Estimates from a network trained on simulations for known or invented materials (not simulated directly):

formula, functional, interface dipole (ID) [eV]
"hexagonal Ta2AlC(0001)/orthorhombic BaTiO3(010) stack, lattice match 2", ML-r2SCAN+rVV10, 1.53
"monoclinic Bi2Ti4O11(201)/cubic LaAlO3(110) stack, lattice match 2", ML-r2SCAN+rVV10, 0.39
orthorhombic GeS(001)/tetragonal Sr4P2O(001) stack, ML-r2SCAN+rVV10, 1.36
I-43d Bi4Ge3O12(100) on Pbam Bi2Al4O9(100), ML-r2SCAN+rVV10, 1.41
hexagonal MnTe(0001)/tetragonal CuInSe2(110) stack, ML-r2SCAN+rVV10, 0.10
hexagonal Ti2AlN(0001)/trigonal SnS2(0001) stack, ML-r2SCAN+rVV10, -0.94
cubic NiAl(110)/rhombohedral RbHoSe2(10-14) stack, ML-r2SCAN+rVV10, 1.55
tetragonal NbP(101)/cubic ZnAl2S4(111) stack, ML-r2SCAN+rVV10, 0.52